The numbers that follow are not calculations or measurements: all are machine-learned estimates of what the specified method would give. Some random noise has been added.

With estimated r²SCAN, the solute segregation energy (energy with the dopant at its preferred interface site less that with it in the semiconductor) for a single tantalum interstitial placed at the TiB2-on-Si(111) interface (remark: an idealized interface) is about -2.14 eV.
The value we adopt for the estimated HSE binding energy Eb for neutral defects (positive means attraction) of the complex formed by substitutional vanadium and substitutional Ti in Si is 1.1 eV.
We report the estimated r2SCAN+rVV10 relaxed separation work for Pd(001) on B-ended Mo2B(001) (CuAl2 type) with aluminum at 2/3 monolayer coverage between them (remark: this method has passed no lab check, and failed one on pairs that react) as 3.7 J m-2.
Estimated HSE predicts the binding energy (positive if they attract) (between neutral defects) for an interstitial iron atom complexed with a lanthanum atom occupying a germanium lattice site in zinc blende SiGe (F-43m, modeled as an ordered alloy) to be 1.94 eV.
Within estimated r²SCAN, the interfacial segregation energy for an interface between amorphous Tm0.9Zn0.1O1.45 and Ge(001) containing the silver interstitial (remark: an idealized interface; a learned potential made the glass) comes to -2.05 eV.
For Br on Ge's site next to Te on Ge's site in diamond-cubic Ge (Fd-3m), the estimated HSE binding energy for neutral pair from neutral constituents (positive means attraction) is about 1.96 eV.
